Surrogate-model predictions

surrogate HSE06 gives Cd on Zn's site next to Cl on O's site in wurtzite ZnO a binding energy (positive if they attract) (Cd_Zn(0) + Cl_O(+1) → Cd_Zn–Cl_O(+1)) of 0.01 eV.

estimated HSE06 predicts that one Mg atom in place of a host Ga atom next to a single N vacancy in wurtzite GaN has a neutral-state association energy of 3.9 eV.

ML-estimated HSE06 gives the first-neighbour pair formed by one Hf atom in place of a host In atom and Fe occupying one In site in zinc-blende InP a binding energy (positive if they attract) (between neutral defects) of 1 eV.

estimated HSE06 gives the Fe_Zr-La_Zr pair in monoclinic ZrO2 (space group P21/c) a pair binding energy (Fe_Zr(+1) + La_Zr(+1) → Fe_Zr–La_Zr(+2)) of 0.56 eV.

surrogate HSE06 predicts that As replacing a Si atom next to a Si_O substitution in α-quartz SiO2 has a binding energy when E_F lies at the valence band's top of 0.42 eV.

surrogate HSE06 gives Sb on the Hf site beside Ag at a Hf site in hafnon, HfSiO4 an energy released by the reaction Ag_Hf(-2) + Sb_Hf(+1) → Ag_Hf–Sb_Hf(-1) of 0.74 eV.

estimated HSE06 predicts that the V_Si defect as a nearest neighbour of Cu at an interstitial site in silicon has a complex binding energy with E_F at the valence band's top of 0.98 eV.

ML-predicted HSE06 predicts that a complex of an In atom occupying a Mo site and an extra, interstitial Na atom in bulk 2H-MoS2 has a binding energy (positive if they attract) (In_Mo(-1) + Na_i(+1) → In_Mo–Na_i(0)) of 0.48 eV.

ML-estimated HSE06 predicts that a complex of C replacing an O atom and Sr on the Ga site in β-Ga2O3 has a binding energy (attraction positive) for C_O(-1) + Sr_Ga(-1) → C_O–Sr_Ga(-2) of -0.97 eV.

estimated HSE06 gives O on C's site next to interstitial Mn in 4H-SiC (space group P63mc) a binding energy of the +3 complex of -0.71 eV.

ML-estimated HSE06 gives one Zr atom in place of a host Ga atom paired with an interstitial Ga atom at nearest-neighbour distance in zinc-blende GaP a binding energy in the neutral charge state of 1.48 eV.

estimated HSE06 gives Ga on the Zn sublattice paired with Ti substituting for Ga at nearest-neighbour distance in crystalline InGaZnO4, with Ga and Zn ordered in rows a binding energy (positive if they attract) (between neutral defects) of -0.32 eV.

ML-estimated HSE06 gives the nearest-neighbour configuration of one Se atom in place of a host O atom and Ta at a site normally held by Hf in baddeleyite-type HfO2 a complex binding energy, Se_O(+4) + Ta_Hf(+1) → Se_O–Ta_Hf(+5) of -0.77 eV.

surrogate HSE06 predicts that the nearest-neighbour configuration of the Fe_Al substitutional defect and Te on the O sublattice in α-Al2O3 (space group R-3c) has an energy released by the reaction Fe_Al(0) + Te_O(+1) → Fe_Al–Te_O(+1) of 1.27 eV.

ML-HSE06 gives the nearest-neighbour pair of one Zr atom in place of a host Y atom and La at a site normally held by Y in C-type Y2O3 a pair binding energy (La_Y(+1) + Zr_Y(+1) → La_Y–Zr_Y(+2)) of -0.04 eV.

ML-predicted HSE06 gives substitutional S on the O site with Se at a site normally held by O as its nearest neighbour in rutile TiO2 a binding energy for all-neutral constituents of 0.1 eV.